# ML estimates for materials that may not exist (not simulated directly)

formula	symmetry	functional	result
MgAlAsSe	R3m	ML-DFT (r2SCAN)	r2SCAN high-frequency relative permittivity 6.04
MgBe3Te4	Pmc21	ML-hybrid DFT (HSE06)	ion-clamped dielectric constant 6.24
V4MoIrO14	Pa-3	ML-DFT (r2SCAN)	ion-clamped dielectric constant 7.15
RbBO2	R-3c	ML-hybrid DFT (HSE06)	ion-clamped dielectric constant 2.29
TaBe2AlN4	P4/mcc	ML-hybrid DFT (HSE06)	ion-clamped dielectric constant 5.37
Ca2Zn(BO3)2	C2/m	ML-DFT (r2SCAN)	r2SCAN high-frequency relative permittivity 3.26
BaAc2BeS5	I4/mcm	ML-hybrid DFT (HSE06)	ion-clamped dielectric constant 5.59
Li3BaP2	C2/m	ML-r²SCANh	ion-clamped dielectric constant 6.69
NaSr6O6F	P1	ML-hybrid DFT (HSE06)	ion-clamped dielectric constant 3.11
SrHfTlInGe2Se7	Cmmm	ML-DFT (r2SCAN)	ion-clamped dielectric constant 10.4
KSrMgO4	Pnma	ML-hybrid DFT (HSE06)	ion-clamped dielectric constant 2.74
K2CrOF5	Cmcm	ML-hybrid DFT (HSE06)	ion-clamped dielectric constant 2.14